# A fitted model's guesses for materials that may not exist

Q: What does ML-r²SCANh give for hexagonal Al₂BAs₃O₁₂ in P6₃/m, No. 176?
A: The low-frequency dielectric constant is 6.05.

Task: estimate the ML-DFT (r2SCAN) result for the (312) surface of CePaTe4 in Imm2.
Answer: WF 4.54 eV

Q: What does ML-RPBE give for the (1 1 1) face of orthorhombic La₃In₁₄Ga₃AgSn₁₅ in Cmmm, No. 65?
A: The energy of adsorption of CO (GGA-RPBE) is -0.36 eV.

Task: estimate the ML-DFT (r2SCAN) result for a dilute Ag dopant in hexagonal lanthanum in P6/mmm, No. 191.
Answer: solution enthalpy referenced to the pure solute element -0.11 eV